Estimated by a model fitted to DFT

Ge(110) (Fd-3m) grown on TiNiSn(100) (F-43m)
functional: ML-r²SCAN+rVV10
work of separation: 2.31 J/m²

CoAl2O4(100) (Fd-3m) grown on CaS(100) (Fm-3m)
functional: ML-r²SCAN+rVV10
work of separation: 1.51 J/m²

Pm(0001) (P63/mmc) grown on PbSe(100) (Fm-3m)
functional: ML-r²SCAN+rVV10
remark: this method failed a lab check: work of separation
work of separation: 1.91 J/m²

TiNiSn(110) (F-43m) grown on GeTe(110) (Fm-3m)
functional: ML-r²SCAN+rVV10
work of separation: 2.2 J/m²

P-3m1 ZrTe2(0001) on Im-3m Ta(111)
functional: ML-r²SCAN+rVV10
work of separation: 1.82 J/m²

YGe(010) (Cmcm) grown on ScAl3(100) (Pm-3m)
functional: ML-r²SCAN+rVV10
work of separation: 2.98 J/m²

VTc(100) (Pm-3m) grown on YB2(10-11) (P6/mmm)
functional: ML-r²SCAN+rVV10
work of separation: 4.39 J/m²

LaTe(100) (Fm-3m) grown on Ni3P(110) (I-4)
functional: ML-r²SCAN+rVV10
work of separation: 1.9 J/m²

NiSi(011) (Pnma) grown on Lu(10-10) (P63/mmc)
functional: ML-r²SCAN+rVV10
work of separation: 3.8 J/m²

Pt3Te4(0001) (R-3m) grown on CdS(10-10) (P63mc)
functional: ML-r²SCAN+rVV10
remark: this method failed a lab check: work of separation
work of separation: 0.46 J/m²

Dy(10-10) (P63/mmc) grown on K2SO4(001) (Pnma)
functional: ML-r²SCAN+rVV10
remark: this method failed a lab check: work of separation
work of separation: 0.78 J/m²

I4/mmm HfH2(101) on Im-3m Ta(100)
functional: ML-r²SCAN+rVV10
work of separation: 2.98 J/m²